Surrogate-model predictions for materials that may not exist (not calculations):

- silver (001) deposited on ditantalum silicide (101) (CuAl2 type): ML-r2SCAN+rVV10 (remark: this method failed a lab check) work of separation W_sep 2.68 J/m^2
- La4AsTe3 [I4/mmm], (001) surface: ML-r²SCAN γ_surf 0.48 J/m^2
- amorphous Mg44Al40Si8Ti8 oxide: ML-r²SCAN (remark: a learned potential made the glass) estimated Eg including tail states 3.49 eV
- Nb2WMo [Fm-3m], (111) surface: ML-r²SCAN work function φ 3.80 eV
- Ba8Ti3Nb4O24 [P-3m1]: ML-HSE estimated bandgap energy 3.71 eV
- Ba2Mg2AlGa6Au2 [Cmcm]: ML-r²SCAN heat of formation -0.46 eV atom⁻¹
- glassy S75Ga19Ge6: ML-r2SCAN+D3 (remark: a learned potential made the glass) ΔE_form -0.28 eV atom⁻¹
- ordered AgAl0.5Ga0.5S2 (211) [I-4]: ML-r2SCAN+rVV10 γ_surf 0.74 J/m^2